A fitted model's guesses (not first-principles results):

ML-r2SCAN shifted to the HSE06 gap run on tetragonal HfMn₂Se₄ [P4₁22] finished: Δn(589 nm) = 0.054
ML-r2SCAN+rVV10 shifted to the HSE06 gap run on triclinic C₃H₁₄FInCs₂O₆P₂ [P1̄] finished: Δn(589 nm) = 0.0145
ML-r2SCAN+rVV10 shifted to the HSE06 gap run on hexagonal ZnTl₆CaBr₁₀ [P6₃] finished: Δn(589 nm) = 0.033
ML-r2SCAN+rVV10 shifted to the HSE06 gap run on triclinic C₁₅Rb₁₀F₃N₅O₂ [P1̄] finished: Δn(589 nm) = 0.205
ML-r2SCAN shifted to the HSE06 gap run on FrMgF5 [C2/c] finished: Δn(589 nm) = 0.95
ML-r2SCAN+rVV10 shifted to the HSE06 gap run on monoclinic Ce₂LiRb₂S₆ [C2/m] finished: Δn(589 nm) = 0.69
ML-r2SCAN shifted to the HSE06 gap run on monoclinic TcNdCaLi₃N₄ [P2₁] finished: Δn(589 nm) = 0.65
ML-r2SCAN shifted to the HSE06 gap run on monoclinic Cr₃La₃Ba₆As₃HO₂₆ [P2₁/m] finished: Δn(589 nm) = 0.053
ML-r2SCAN shifted to the HSE06 gap run on tetragonal Sc₂RaCa₂O₆ [I4/mmm] finished: Δn(589 nm) = 0.045
ML-r2SCAN shifted to the HSE06 gap run on monoclinic K₃AsO₄ [P2/c] finished: Δn(589 nm) = 0.0142
ML-r2SCAN+rVV10 shifted to the HSE06 gap run on monoclinic Ag₂Sr₃Br₈ [C2/m] finished: Δn(589 nm) = 0.034
ML-r2SCAN+rVV10 shifted to the HSE06 gap run on triclinic Sb₂₀H₁₃Br₂P [P1̄] finished: Δn(589 nm) = 0.65